Properties predicted by machine learning for possibly hypothetical materials.

Q: What does ML-HSE06 give for Cl on the O site in strontium peroxide [C2/c, #15] (remark: further charges may be stable)?
A: The transition level below conduction band (0/-1) is 3.14 eV.

Q: What does ML-r2SCAN+rVV10 with HSE06 band edges give for F on the S site in zirconium trisulfide [Cmcm, #63] (remark: further charges may be stable)?
A: The transition level below conduction band (0/-1) is 0.17 eV.

Task: estimate the ML-r2SCAN+rVV10 with HSE06 band edges result for Li on the Hg site in BaHgSe2 [Pmc21, #26] (remark: further charges may be stable).
Answer: transition level below conduction band (0/-1) 1.19 eV

Q: What does ML-DD-RSH-CAM give for F on the Se site in aluminum monoselenide [R-3m, #166] (remark: further charges may be stable)?
A: The transition level below conduction band (0/-1) is 0.96 eV.

Q: What does ML-r2SCAN with HSE06 band edges give for C on the P site in RuAsP [Pmn21, #31] (remark: further charges may be stable)?
A: The transition level below conduction band (0/-1) is 0.73 eV.

Task: estimate the ML-HSE06 result for a H interstitial defect in SrY2S4 [Cmcm, #63] (remark: further charges may be stable).
Answer: transition level below conduction band (0/-1) 0.03 eV

Task: estimate the ML-r2SCAN+rVV10 with HSE06 band edges result for Mg on the Y site in Y3Au3Bi4 [I-43d, #220] (remark: further charges may be stable).
Answer: transition level below conduction band (0/-1) 0.78 eV

Task: estimate the ML-DD-RSH-CAM result for Cr on the Ta site in sulvanite-type copper tantalum telluride (remark: further charges may be stable).
Answer: transition level below conduction band (0/-1) 1.00 eV

Q: What does ML-DD-RSH-CAM give for Ge on the P site in rhodium diphosphide [P21/c, #14] (remark: further charges may be stable)?
A: The transition level below conduction band (0/-1) is 0.81 eV.

Q: What does ML-HSE06 give for Al on the Zr site in zirconium oxide [P21/c, #14] (remark: further charges may be stable)?
A: The transition level below conduction band (0/-1) is 4.19 eV.

Q: What does ML-HSE06 give for interstitial F in SrGaF5 [P212121, #19] (remark: further charges may be stable)?
A: The transition level below conduction band (0/-1) is 5.62 eV.

Q: What does ML-HSE06 give for S on the F site in Li3Y2InF12 [P2/c, #13] (remark: further charges may be stable)?
A: The transition level below conduction band (0/-1) is 3.64 eV.